compound, symmetry, functional, surface energy per unit area [J/m²]
(311̄)-oriented V₁₅P₆₄S surface, #5, ML-r²SCAN+rVV10, 1.05